Machine-learning estimates, not calculations

compound & method & remark & W$_{sep}$ [J/m²] \\
\hline
MnSb(10-11)/AgGaSe$_{2}$(110) interface & ML-r²SCAN+rVV10 & this method failed a lab check: work of separation & 0.96 \\
P63/mcm Ta5N6(0001) on P-3m1 Ta2C(10-10) & ML-r²SCAN+rVV10 & - & 4.54 \\
Mo$_{5}$Si$_{3}$(110)/KLaO$_{2}$(10-14) interface & ML-r²SCAN+rVV10 & this method failed a lab check: work of separation & 0.97 \\
PtSn$_{2}$(111)/MgBe$_{2}$N$_{2}$(0001) interface & ML-r²SCAN+rVV10 & this method failed a lab check: work of separation & 0.39 \\
ScNi$_{2}$(110)/RbGeI$_{3}$(110) interface & ML-r²SCAN+rVV10 & this method failed a lab check: work of separation & 1.79 \\
BaWO$_{4}$(112)/c-BN(110) interface & ML-r²SCAN+rVV10 & - & 1.11 \\
tetragonal YSi$_{2}$(101)/Cu(110) interface & ML-r²SCAN+rVV10 & - & 2.8 \\
LaS(100)/cubic La(100) interface & ML-r²SCAN+rVV10 & - & 1.23 \\
TaB$_{2}$(10-11)/Ca$_{3}$SiO(110) interface & ML-r²SCAN+rVV10 & this method failed a lab check: work of separation & 1.59 \\
Pd(001)/VSi$_{2}$(0001) (C40 type) interface & ML-r²SCAN+rVV10 & this method has passed no lab check, and failed one on pairs that react & 4.54 \\
P4/mbm V3B2(100) on Fm-3m ZrN(100) & ML-r²SCAN+rVV10 & - & 3.29 \\
F-43m NiMnSb(111) on R-3m Ti5Al2C3(0001) & ML-r²SCAN+rVV10 & - & 3.41 \\
Tl(0001)/MgB-terminated MgB$_{2}$(10−14) (aluminium diboride type) interface & ML-r²SCAN+rVV10 & this method has passed no lab check, and failed one on pairs that react & 1.3 \\
V(110)/SiO$_{2}$(111) (α-cristobalite structure) interface & ML-r²SCAN+rVV10 & this method failed a lab check: a work of adhesion's change between two substrates & 1.72 \\
HoS(100)/SrMoO$_{4}$(001) interface & ML-r²SCAN+rVV10 & this method failed a lab check: work of separation & 1.39 \\
TaSi$_{2}$(10-11)/KTbS$_{2}$(0001) interface & ML-r²SCAN+rVV10 & this method failed a lab check: work of separation & 0.42 \\